Predictions of a model fitted to DFT for real and hypothetical materials.

| Crystal | Symmetry | Theory | Spin-orbit-corrected cohesive energy E<sub>coh</sub> [eV atom⁻¹] |
|---|---|---|---|
| manganese chloride (MnCl<sub>4</sub>) | No. 65 | ML-DFT-r2SCAN | 2.8 |